Neural-network predictions (not first-principles results):

CaSiV2O8 (I-4m2) by ML-DFT-r2SCAN → largest shear piezoelectric strain coefficient 5 pC/N
Al<sub>0.875</sub>Ga<sub>0.125</sub>As<sub>0.5625</sub>P<sub>0.4375</sub>–AlAs<sub>0.75</sub>P<sub>0.25</sub> heterointerface, (001) orientation, at the in-plane lattice constant of InP by ML-HSE06 + spin-orbit coupling → predicted bandgap of the first layer 1.5 eV